Estimated by a model fitted to DFT

rutile (titanium dioxide), (Ge_Ti + Clᵢ) complex; estimated HSE06 (remark: shallow levels aren't counted); (+/0) thermodynamic transition level above the valence band edge: 2.09 eV
β-silicon nitride in P6₃/m, No. 176, (In_Si + Sr_Si) complex; surrogate HSE06 (remark: shallow levels aren't counted); (-/2-) thermodynamic transition level above the valence band edge: 2.17 eV
monoclinic gallium(III) oxide, (N_O + Te_O) complex; ML-HSE06 (remark: shallow levels aren't counted); (3+/2+) thermodynamic transition level above the valence band edge: 1.47 eV
α-aluminum oxide, (Mo_Al + Nb_Al) complex; ML-HSE06 (remark: shallow levels aren't counted); (-/2-) thermodynamic transition level above the valence band edge: 7.13 eV
4H-silicon carbide, substitutional Ba impurity at the Si site next to a substitutional vanadium impurity at the Si site; ML-HSE06 (remark: shallow levels aren't counted); (0/-) thermodynamic transition level above the valence band edge: 1.42 eV
HZO in Pc, No. 7, (I_O + K_Zr) complex, modeled as an ordered alloy; ML-HSE06 (remark: shallow levels aren't counted); (2+/0) thermodynamic transition level above the valence band edge: 1.22 eV
alpha-quartz silica, (Ba_Si + Kᵢ) complex; surrogate HSE06 (remark: shallow levels aren't counted); (0/-) thermodynamic transition level above the valence band edge: 2.5 eV
bixbyite indium(III) oxide, (S_O + Niᵢ) complex; ML-estimated HSE06 (remark: shallow levels aren't counted); (6+/4+) thermodynamic transition level above the valence band edge: 0.27 eV
ferroelectric orthorhombic hafnia, (Se_O + Sr_Hf) complex; ML-HSE06 (remark: shallow levels aren't counted); (4+/2+) thermodynamic transition level above the valence band edge: 1.22 eV
cubic boron nitride, (Se_N + Ti_B) complex; surrogate HSE06 (remark: shallow levels aren't counted); (2+/+) thermodynamic transition level above the valence band edge: 2.55 eV
rhombohedral LAO, (Mg_Al + Mn_La) complex; ML-predicted HSE06 (remark: shallow levels aren't counted); (+/0) thermodynamic transition level above the valence band edge: 0.55 eV
cadmium telluride, (Ag_Cd + Mnᵢ) complex; ML-estimated HSE06 (remark: shallow levels aren't counted); (+/0) thermodynamic transition level above the valence band edge: 0.69 eV